Surrogate-model predictions

3C-SiC, complex of Cl substituting for Si and substitutional S on the Si sublattice by estimated HSE06 (remark: shallow levels aren't counted) → thermodynamic charge transition level (+2/+1) from the valence band 1.25 eV
2H-MoS2 in P63/mmc, S monovacancy and the K interstitial on neighbouring sites by ML-estimated HSE06 (remark: shallow levels aren't counted) → ε(+1/0) referenced to the valence band edge 0.37 eV
monoclinic ZrO2, substitutional Ga on the O site immediately neighbouring the Nb-on-Zr substitution by ML-HSE06 (remark: shallow levels aren't counted) → energy of the 0/-1 transition above the valence band top 3.82 eV
diamond cubic Si in Fd-3m, interstitial Cu next to interstitial vanadium (V, which isn't a vacancy) by ML-HSE06 hybrid DFT (remark: shallow levels aren't counted) → E(+1/0) - E_VBM 0.69 eV
β-Ga2O3, Mg on Ga's site next to interstitial K by estimated HSE06 (remark: shallow levels aren't counted) → location of ε(+1/0) above the valence band edge 0.46 eV
θ-Al2O3 in C2/m, Cu_Al-Mg_Al complex by ML-predicted HSE06 (remark: shallow levels aren't counted) → +1/0 level relative to the VBM 0.24 eV
monoclinic HfO2 in P21/c, substitutional N on the O sublattice beside As substituting for Hf by ML-estimated HSE06 (remark: shallow levels aren't counted) → transition level for +5/+4 relative to the VBM 0.44 eV
fluorite CaF2, Mg_Ca-O_i pair by ML-predicted HSE06 (remark: shallow levels aren't counted) → E(+1/0) − E_VBM 1.5 eV
zinc-blende GaAs in F-43m, extra F atom between lattice sites adjacent to F substituting for As by estimated HSE06 (remark: shallow levels aren't counted) → transition level above valence band (+1/-1) 1.19 eV
beta-trisilicon tetranitride in P63/m, #176, As on the N site complexed with a vanadium interstitial by ML-estimated DFT-HSE06 (remark: shallow levels aren't counted) → (3+/2+) charge transition level above the VBM 0.21 eV
InGaZnO4 in P2/m, Ca on Zn's site next to Mg on In's site, an ordered alloy by estimated HSE06 (remark: shallow levels aren't counted) → thermodynamic charge transition level (+1/0) from the valence band 0.2 eV
wurtzite AlN, Fe_Al substitution next to a Zr_Al substitution by ML-HSE06 (remark: shallow levels aren't counted) → -1/-2 ionization level above the VBM 5.51 eV
α-quartz GeO2 in P3121, Al_Ge-Zn_Ge pair by surrogate HSE06 (remark: shallow levels aren't counted) → 0/-1 charge-state transition energy above the VBM 1.82 eV
2H-WSe2 in P63/mmc, Cl at a site normally held by Se adjacent to interstitial Mn by ML-HSE06 (remark: shallow levels aren't counted) → thermodynamic +2/+1 level above the valence band 0.76 eV
hexagonal BN, Ca_B-K_B pair by ML-predicted HSE06 (remark: shallow levels aren't counted) → 0/-1 level, VBM-referenced 2.15 eV
rutile (TiO2), nearest-neighbor pair of a Cu interstitial and a Ca_Ti substitution by estimated HSE06 (remark: shallow levels aren't counted) → thermodynamic 0/-1 level above the valence band 1.84 eV
hexagonal La2O3 in P-3m1, one Cu atom in an interstitial position directly beside Al at a site normally held by La by ML-estimated HSE06 (remark: shallow levels aren't counted) → E(+2/+1) − E_VBM 2.13 eV
sinoite (Si2N2O), Al_Si substitutional defect adjacent to substitutional Zn on the Si site by ML-HSE06 (remark: shallow levels aren't counted) → thermodynamic 0/-1 level above the valence band 1.01 eV
bixbyite In2O3 in Ia-3, Be at an In site next to Sn at an In site by surrogate HSE06 (remark: shallow levels aren't counted) → (+1/0) level measured from the valence band maximum 0.86 eV
wurtzite ZnO in P63mc, As_O-Sn_Zn complex by estimated HSE06 (remark: shallow levels aren't counted) → transition level above valence band (+2/+1) 0.45 eV
diamond, nearest-neighbor pair of an iron interstitial and substitutional indium on the carbon sublattice by estimated HSE06 (remark: shallow levels aren't counted) → energy of the +1/0 transition above the valence band top 2.25 eV
In0.5Ga0.5As, with In and Ga in alternate (001) planes (the real alloy is mostly random), complex of a single Be atom replacing Ga and a single W atom replacing In at nearest-neighbour separation by estimated HSE06 (remark: shallow levels aren't counted) → +1/0 level relative to the VBM 0.49 eV
α-quartz SiO2, copper atom at an interstitial site beside germanium replacing a silicon atom by estimated HSE06 (remark: shallow levels aren't counted) → ε(+2/+1) above the valence band maximum 1.32 eV
germanium, As on Ge's site next to interstitial C by ML-HSE06 (remark: shallow levels aren't counted) → transition level for 0/-1 relative to the VBM 0.61 eV